# Output of a DFT surrogate (not calculations)

When GeS (space group P6<sub>3</sub>mc, #186) is calculated with ML-r2SCAN+rVV10, the effective mass of electrons is 0.4 mₑ.